Estimates, from a fitted model

Columns: ML-estimated band gap [eV]; ML-estimated Debye temperature [K]; ML-estimated highest zone-center phonon frequency [cm⁻¹]
P2PtO6: 3.11 300 1182
Sm0.89Gd3.11S6: 2.08 280 334
Al1.986Si0.014O3: 8.84 1000 800
YTiS3: 0.62 350 365
CsNaMoO4: 4.43 240 909
La0.06Ca1.94Ru2O7: 0.21 540 718
Mg2Si0.75Ge0.25: 0.76 550 285
PbGd2CoO5: 2.27 320 675
Ag0.5Na0.5SbF6: 3.65 210 680
KCaAsS3: 2.58 240 397
Ba2ZnP0.3As1.7: 1.04 220 252
K2CdGeO4: 3.74 300 755
BaTi0.75Fe0.25O3: 2.37 440 740
Pr5Pb3N9: 0.98 300 602
Li3B6.99Bi0.01O12: 6.67 630 1553
Zn0.5Ga2Mn0.5Se4: 2.45 240 285
K1.94Cs0.06Gd2Sb2Se9: 1.35 180 249
LiInTeN2O9: 3.77 310 1311
Cu2ZnSn0.8Ge0.2S4: 1.58 320 367
Rb1.54Cu1.1Ti6.9O16 (space group I4/m): 2.26 510 914
Lu2O2.8Sn0.2: 4.65 360 632
C4H5N0.75Br0.25O3: 3.66 290 3507
Tl2SmGaSi4O12: 4.63 380 1111
Cs2LiYF6: 10.36 260 465
Ag0.98Tb0.02Cd2GaSe4: 1.48 190 243
DyKS4: 2.45 280 447
TbTaGeO6: 4.28 450 869
KGeO3: 4.57 350 850
PBi(SeO4)2: 3.85 290 1052
K4.8Ag0.2Te3: 1.65 160 167
Ba4Sb3S8F: 2.05 220 380
CuAuS4: 0.94 270 444